A fitted model's guesses (not first-principles results)

Calculations on β-In0.25Ga1.75O3/β-Al1.5Ga0.5O3 on β-AlGaO3(−201) with an ML model of a dielectric-dependent hybrid + spin-orbit coupling (remark: this method failed a lab check) yield a barrier height for electrons going from β-In0.25Ga1.75O3 to β-Al1.5Ga0.5O3 of 1.39 eV.
With an ML model of a dielectric-dependent hybrid + spin-orbit coupling, we obtain for the CaZr0.75Sn0.25O3/LaGa0.5In0.5O3 interface on PrScO3(001) (remark: this method failed a lab check) a barrier height for electrons going from CaZr0.75Sn0.25O3 to LaGa0.5In0.5O3 of -0.57 eV.
Calculations on the K0.5Na0.5Ta0.25Nb0.75O3/La0.5Bi0.5LuO3 interface on SrHf0.5Sn0.5O3(001) with an ML model of a dielectric-dependent hybrid + spin-orbit coupling (remark: this method failed a lab check) yield a barrier height for electrons going from K0.5Na0.5Ta0.25Nb0.75O3 to La0.5Bi0.5LuO3 of 1.70 eV.
Calculations on the Ca0.5Pb0.5SnO3/LaScO3 interface on AgNbO3(001) with an ML model of a dielectric-dependent hybrid + spin-orbit coupling (remark: this method failed a lab check) yield a barrier height for electrons going from Ca0.5Pb0.5SnO3 to LaScO3 of 1.99 eV.
Calculations on the BiAlO3/CaSn0.5Ge0.5O3 interface on La0.5Bi0.5In0.5Lu0.5O3(001) with an ML model of a dielectric-dependent hybrid + spin-orbit coupling (remark: this method failed a lab check) yield a barrier height for electrons going from BiAlO3 to CaSn0.5Ge0.5O3 of 0.23 eV.
Calculations on the LaGa0.75Sc0.25O3/SrSnO3 interface on BiAl0.75Lu0.25O3(001) with an ML model of a dielectric-dependent hybrid + spin-orbit coupling (remark: this method failed a lab check) yield a barrier height for electrons going from LaGa0.75Sc0.25O3 to SrSnO3 of -2.40 eV.
With an ML model of a dielectric-dependent hybrid + spin-orbit coupling, we obtain for the La0.5Bi0.5ScO3/Ba0.5Pb0.5Zr0.75Hf0.25O3 interface on K0.5Ag0.5TaO3(001) (remark: this method failed a lab check) a barrier height for electrons going from La0.5Bi0.5ScO3 to Ba0.5Pb0.5Zr0.75Hf0.25O3 of -0.14 eV.
Calculations on the LaAlO3/BiScO3 interface on K0.5Ag0.5NbO3(001) with an ML model of a dielectric-dependent hybrid + spin-orbit coupling (remark: this method failed a lab check) yield a barrier height for electrons going from LaAlO3 to BiScO3 of -0.86 eV.
With an ML model of a dielectric-dependent hybrid + spin-orbit coupling, we obtain for the β-AlGaO3/β-AlIn0.25Ga0.75O3 interface on β-Ga2O3(−201) (remark: this method failed a lab check) a barrier height for electrons going from β-AlGaO3 to β-AlIn0.25Ga0.75O3 of -0.18 eV.
With an ML model of a dielectric-dependent hybrid + spin-orbit coupling, we obtain for BaSn0.75Ge0.25O3/KNbO3 on KTaO3(001) (remark: this method failed a lab check) a barrier height for electrons going from BaSn0.75Ge0.25O3 to KNbO3 of 0.40 eV.
With an ML model of a dielectric-dependent hybrid + spin-orbit coupling, we obtain for β-Al0.75Ga1.25O3/β-Al0.25In0.25Ga1.5O3 on β-Al1.25Ga0.75O3(001) (remark: this method failed a lab check) a barrier height for electrons going from β-Al0.75Ga1.25O3 to β-Al0.25In0.25Ga1.5O3 of -0.77 eV.
With an ML model of a dielectric-dependent hybrid + spin-orbit coupling, we obtain for the KTa0.5Nb0.5O3/NaSbO3 interface on LSAT(001) (remark: this method failed a lab check) a barrier height for electrons going from KTa0.5Nb0.5O3 to NaSbO3 of -0.53 eV.
With an ML model of a dielectric-dependent hybrid + spin-orbit coupling, we obtain for the Ba0.5Ca0.5HfO3/Y0.5Bi0.5ScO3 interface on SrTiO3(001) (remark: this method failed a lab check) a barrier height for electrons going from Ba0.5Ca0.5HfO3 to Y0.5Bi0.5ScO3 of -0.31 eV.
Calculations on YInO3/BaZr0.5Ge0.5O3 on YScO3(001) with an ML model of a dielectric-dependent hybrid + spin-orbit coupling (remark: this method failed a lab check) yield a barrier height for electrons going from YInO3 to BaZr0.5Ge0.5O3 of 0.86 eV.
Calculations on KTaO3/AgTaO3 on SrZrO3(001) with an ML model of a dielectric-dependent hybrid + spin-orbit coupling (remark: this method failed a lab check) yield a barrier height for electrons going from KTaO3 to AgTaO3 of 0.12 eV.
Calculations on the SrSnO3/LaLuO3 interface on PrScO3(001) with an ML model of a dielectric-dependent hybrid + spin-orbit coupling (remark: this method failed a lab check) yield a barrier height for electrons going from SrSnO3 to LaLuO3 of 3.35 eV.
Calculations on the β-(Al0.375Ga0.625)2O3/β-Al1.25In0.5Ga0.25O3 interface on β-Al0.25Ga1.75O3(−201) with an ML model of a dielectric-dependent hybrid + spin-orbit coupling (remark: this method failed a lab check) yield a barrier height for electrons going from β-Al0.75Ga1.25O3 to β-Al1.25In0.5Ga0.25O3 of 0.00 eV.
Calculations on the KTaO3/Sr0.5Ca0.5TiO3 interface on Sr0.5Pb0.5HfO3(001) with an ML model of a dielectric-dependent hybrid + spin-orbit coupling (remark: this method failed a lab check) yield a barrier height for electrons going from KTaO3 to Sr0.5Ca0.5TiO3 of -0.04 eV.
With an ML model of a dielectric-dependent hybrid + spin-orbit coupling, we obtain for the β-Al1.25In0.25Ga0.5O3/β-AlIn0.25Ga0.75O3 interface on β-Ga2O3(−201) (remark: this method failed a lab check) a barrier height for electrons going from β-Al1.25In0.25Ga0.5O3 to β-AlIn0.25Ga0.75O3 of -0.14 eV.
Calculations on the SrZrO3/Ba0.5Pb0.5TiO3 interface on SrSnO3(001) with an ML model of a dielectric-dependent hybrid + spin-orbit coupling (remark: this method failed a lab check) yield a barrier height for electrons going from SrZrO3 to Ba0.5Pb0.5TiO3 of -1.99 eV.
With an ML model of a dielectric-dependent hybrid + spin-orbit coupling, we obtain for the β-Al0.75In0.25GaO3/β-(Al0.625Ga0.375)2O3 interface on β-Ga2O3(−201) (remark: this method failed a lab check) a barrier height for electrons going from β-Al0.75In0.25GaO3 to β-Al1.25Ga0.75O3 of 0.49 eV.
With an ML model of a dielectric-dependent hybrid + spin-orbit coupling, we obtain for the β-(Al0.625Ga0.375)2O3/β-(Al0.75In0.25)2O3 interface on β-Al1.25In0.25Ga0.5O3(010) (remark: this method failed a lab check) a barrier height for electrons going from β-Al1.25Ga0.75O3 to β-Al1.5In0.5O3 of -0.56 eV.
With an ML model of a dielectric-dependent hybrid + spin-orbit coupling, we obtain for the NaTaO3/BaHf0.75Sn0.25O3 interface on Ba0.5Pb0.5HfO3(001) (remark: this method failed a lab check) a barrier height for electrons going from NaTaO3 to BaHf0.75Sn0.25O3 of 1.97 eV.
With an ML model of a dielectric-dependent hybrid + spin-orbit coupling, we obtain for the β-(In0.25Ga0.75)2O3/β-Al1.25In0.5Ga0.25O3 interface on β-In0.25Ga1.75O3(−201) (remark: this method failed a lab check) a barrier height for electrons going from β-In0.5Ga1.5O3 to β-Al1.25In0.5Ga0.25O3 of 0.76 eV.
With an ML model of a dielectric-dependent hybrid + spin-orbit coupling, we obtain for Sr0.5Pb0.5HfO3/CaHf0.25Sn0.75O3 on PrScO3(001) (remark: this method failed a lab check) a barrier height for electrons going from Sr0.5Pb0.5HfO3 to CaHf0.25Sn0.75O3 of -0.14 eV.
With an ML model of a dielectric-dependent hybrid + spin-orbit coupling, we obtain for the CaZrO3/K0.5Na0.5NbO3 interface on AgTaO3(001) (remark: this method failed a lab check) a barrier height for electrons going from CaZrO3 to K0.5Na0.5NbO3 of -2.76 eV.
Calculations on the β-AlIn0.25Ga0.75O3/β-(Al0.75In0.25)2O3 interface on β-Al0.5Ga1.5O3(001) with an ML model of a dielectric-dependent hybrid + spin-orbit coupling (remark: this method failed a lab check) yield a barrier height for electrons going from β-AlIn0.25Ga0.75O3 to β-Al1.5In0.5O3 of 0.25 eV.
Calculations on PbTiO3/Ba0.5Pb0.5Sn0.5Ti0.5O3 on Sr0.5Pb0.5HfO3(001) with an ML model of a dielectric-dependent hybrid + spin-orbit coupling (remark: this method failed a lab check) yield a barrier height for electrons going from PbTiO3 to Ba0.5Pb0.5Sn0.5Ti0.5O3 of 0.93 eV.
With an ML model of a dielectric-dependent hybrid + spin-orbit coupling, we obtain for the BiScO3/CaSnO3 interface on LaInO3(001) (remark: this method failed a lab check) a barrier height for electrons going from BiScO3 to CaSnO3 of -0.43 eV.
With an ML model of a dielectric-dependent hybrid + spin-orbit coupling, we obtain for the β-(Al0.625Ga0.375)2O3/β-(Al0.25Ga0.75)2O3 interface on β-Ga2O3(−201) (remark: this method failed a lab check) a barrier height for electrons going from β-Al1.25Ga0.75O3 to β-Al0.5Ga1.5O3 of -0.70 eV.
With an ML model of a dielectric-dependent hybrid + spin-orbit coupling, we obtain for the PbTiO3/Sr0.5Pb0.5SnO3 interface on NaNbO3(001) (remark: this method failed a lab check) a barrier height for electrons going from PbTiO3 to Sr0.5Pb0.5SnO3 of 0.51 eV.
With an ML model of a dielectric-dependent hybrid + spin-orbit coupling, we obtain for the Ba0.5Sr0.5Sn0.25Ge0.75O3/NaNbO3 interface on NdScO3(001) (remark: this method failed a lab check) a barrier height for electrons going from Ba0.5Sr0.5Sn0.25Ge0.75O3 to NaNbO3 of 1.03 eV.